Surrogate-model predictions

When Mo₃Al₂C(100) [P4₁32]/YSi₂(11-20) [P6/mmm] is calculated with estimated r²SCAN+rVV10, the work of separation is 2.8 J m⁻².
When K₂Se₃(110) [Cmc2₁]/Si(111) [Fd-3m] is calculated with estimated r²SCAN+rVV10, the work of separation is 1.4 J m⁻².
When Pm-3m YbIn(111) on Fm-3m Ca(111) is calculated with estimated r²SCAN+rVV10, the work of separation is 1.7 J m⁻².
We ran estimated r²SCAN+rVV10 on Ta(111) [Im-3m]/YSi₂(10-10) [P6/mmm] and found that its work of separation is 4.1 J m⁻².
We ran estimated r²SCAN+rVV10 on Rh(100) [Fm-3m]/Ti₃Ge(110) [I-4] and found that its work of separation is 5 J m⁻².
We ran estimated r²SCAN+rVV10 on Ti₅Te₄(110) [I4/m]/ZrO₂(001) [P4₂/nmc] (remark: this method failed a lab check: work of separation) and found that its work of separation is 1 J m⁻².
When Si(110) [Fd-3m]/WO₃(001) [P4/nmm] is calculated with estimated r²SCAN+rVV10, the work of separation is 1.6 J m⁻².
We ran estimated r²SCAN+rVV10 on HfGe₂(001) [Cmcm]/SrMg₂Bi₂(10-11) [P-3m1] (remark: this method failed a lab check: work of separation) and found that its work of separation is 1 J m⁻².
When PtCoO₂(01-12) [R-3m]/V₃Sb(110) [Pm-3n] is calculated with estimated r²SCAN+rVV10, the work of separation is 4.2 J m⁻².
When LuPd(100) [Pm-3m]/PbSe(110) [Fm-3m] is calculated with estimated r²SCAN+rVV10 (remark: this method failed a lab check: work of separation), the work of separation is 2.2 J m⁻².
We ran estimated r²SCAN+rVV10 on SiTe₂(0001) [P-3m1]/Cs₂GeF₆(111) [Fm-3m] (remark: this method failed a lab check: work of separation) and found that its work of separation is 0.2 J m⁻².
When TaO₂(110) [P4₂/mnm]/TlErS₂(0001) [R-3m] is calculated with estimated r²SCAN+rVV10 (remark: this method failed a lab check: work of separation), the work of separation is 0.5 J m⁻².